# A fitted model's guesses for materials that may not exist (not first-principles results)

crystal & functional & valence offset (film less substrate) [eV] \\
\hline
AlGaN$_2$ (010) [wurtzite (10-10)] grown on AuI (001) & ML-r²SCAN+rVV10 with HSE06 band edges & -1.39 \\
ZnAl$_2$Se$_4$ (001) grown on Sb$_2$Te$_3$ (0001) & ML-r²SCAN+rVV10 with HSE06 band edges & -0.70 \\
TiO$_2$ (101) (I4$_1$/amd) grown on SeO$_2$ (100) & ML-r²SCAN+rVV10 with HSE06 band edges & 1.15 \\
TiO$_2$ (112) (I4$_1$/amd) grown on SrIn$_2$P$_2$ (0001) & ML-r²SCAN+rVV10 with HSE06 band edges & -3.13 \\
TaBO$_4$ (110) grown on Cu$_2$ZnSnS$_4$ (100) & ML-r²SCAN+rVV10 with HSE06 band edges & -3.15 \\
Sr$_3$P$_2$O$_8$ (01-15) grown on Ta$_2$O$_5$ (100) & ML-r²SCAN+rVV10 with HSE06 band edges & -0.10 \\
Hg$_2$GeSe$_4$ (001) grown on ZnO (11-20) & ML-r²SCAN+rVV10 with HSE06 band edges & 0.70 \\
P2/c ZnWO4(110) on Ia-3 Y2O3(110) & ML-r²SCAN+rVV10 with HSE06 band edges & -0.32 \\
P4/nmm LaSF(001) on Fm-3m BaS(100) & ML-r²SCAN+rVV10 with HSE06 band edges & -0.72 \\
SrHfO$_3$ (001) grown on SnO$_2$ (100), coincidence cell 2 & ML-r²SCAN+rVV10 with HSE06 band edges & -0.11 \\
R-3c GaF3(01-12) on P42/mmc PtS(101) & ML-r²SCAN+rVV10 with HSE06 band edges & -5.45 \\
CaHBr (001) grown on LaSF (001) & ML-r²SCAN+rVV10 with HSE06 band edges & -0.51 \\